ML-DFT (r2SCAN) predicts that AcSF [P21212, #18] has a hole effective mass of 1.47 m_0.
ML-hybrid DFT (HSE06) gives a H interstitial (H_i) in Hf2RuPdBi2 [I-42d, #122] (remark: further charges may be stable) a (+/0) defect level above the top of the valence band of 0.52 eV.
ML-hybrid DFT (HSE06) gives interstitial H in SnGeO4 [I41md] (remark: further charges may be stable) a (+/0) defect level above the top of the valence band of 3.05 eV.
ML-r2SCAN+rVV10 gives the (01-18) surface of LiErSe2 [R-3m] (from the bulk band edges) (remark: 4f levels left out) an ionization potential of 5.39 eV.